{"formula": "Ga₄Cd₂CrGd₆O₁₆", "sg": "#40", "xc": "ML-DFT (r2SCAN)", "static dielectric constant": 18.3}
{"formula": "ZnPd₄Mn₃", "sg": "#139", "xc": "ML-DFT (r2SCAN)", "bulk modulus [GPa]": 145}